README: all listed values are machine-learned estimates of what the stated method would give and should not be cited as calculations or measurements. Some random noise has been added.

Modelling the O_i-Pd_Ge complex in zinc-blende SiGe (#216, an ordered alloy) with ML-estimated HSE06, one finds that the binding energy (> 0 is attractive) for neutral defects is 0.3 eV.
Entry for the carbon-ruthenium pair (C_{i}–Ru_{i}) in silicon: ML-estimated HSE06 E_bind (neutral pair from neutral constituents, energy cost of separating the pair) = about 1.2 eV.
We consider the (W_Si + Taᵢ) complex in zinc-blende Si₀.₅Ge₀.₅ (F4̄3m, chemically ordered alloy), for which the ML-estimated HSE06 binding energy Eb for neutral defects (positive if bound) is about 2.5 eV.
System: a substitutional H dopant adjacent to a vanadium interstitial defect in α-Ge; functional: ML-estimated HSE06; binding energy of the complex (energy released on pairing) for neutral pair from neutral constituents: about 2.5 eV.
For reference, the ML-estimated HSE06 total binding energy (energy released on assembling the neutral cluster from isolated neutral defects) for a vacancy with two Sn and two Zn on neighbouring lattice sites in Ge is about 3.5 eV.
As for a substitutional Pt impurity next to a B interstitial (Pt(Ge)–B(i)) in germanium (Ge), the binding energy Eb (neutral defects, energy cost of separating the pair) with ML-estimated HSE06 comes out at about 2.0 eV.
Question: For a molybdenum interstitial adjacent to substitutional selenium (Mo_i–Se_Ge) in diamond-cubic germanium (Fd-3m), what is the complex binding energy (> 0 is attractive) for neutral pair from neutral constituents in ML-estimated HSE06? Answer: 1.1 eV.
When a pair made of an interstitial W atom and an interstitial Ni atom (Wᵢ–Niᵢ) in zinc-blende SiGe (F-43m, cubic, ordered arrangement of the alloy atoms) is treated with ML-estimated HSE06, the binding energy Eb (positive if bound) for neutral defects is about 1.1 eV.
This section concerns the (La_{Si} + Al_{i}) complex in zinc-blende SiGe (#216, long-range-ordered alloy), whose binding energy (positive if they attract) (between neutral defects) in ML-estimated HSE06 is 2.7 eV.
Estimated E_bind (> 0 is attractive) for neutral defects for the Br-Re pair (BrSi–ReSi) in diamond cubic silicon (ML-estimated HSE06): 1.85 eV.
The binding energy (positive if they attract) (between neutral defects) that ML-estimated HSE06 assigns to an interstitial O atom next to an interstitial Li atom in zinc-blende SiGe (F-43m, No. 216, an ordered alloy) is about 0.52 eV.
Checked the ML-estimated HSE06 neutral-interstitial binding energy for the Sb4V complex in diamond-cubic Ge (Fd-3m) after capturing an extra O atom between lattice sites and got 0.7 eV.
Question: For an O–O defect pair ($\mathrm{O_{i}}$–$\mathrm{O_{i}}$) in zincblende Si$_{0.5}$Ge$_{0.5}$ (compositionally ordered alloy), what is the binding energy (positive if they attract) (between neutral defects) in ML-estimated HSE06? Answer: 0.7 eV.
Modelling the complex formed when a single Nb interstitial joins a vacancy decorated with two Ge on adjacent substitutional sites in Si with ML-estimated HSE06, one finds that the neutral-interstitial binding energy is about 3.0 eV.
